Machine-learning estimates, not calculations

ML-estimated r2SCAN+rVV10 gives an orthorhombic ScSi(010)/hexagonal MnSb(10-10) stack a work of interfacial separation of 1.64 J/m2. ML-estimated r2SCAN+rVV10 predicts that a cubic Mo3Ga(110)/antifluorite Ir2P(110) stack has a work of interfacial separation of 4.75 J/m2. ML-estimated r2SCAN+rVV10 predicts that a monoclinic Pt6Si5(001)/hexagonal NbB2(0001) stack has a work of interfacial separation of 4.84 J/m2. ML-estimated r2SCAN+rVV10 gives a tetragonal ZnCN2(110)/orthorhombic RuAs2(001) stack a work of interfacial separation of 0.9 J/m2.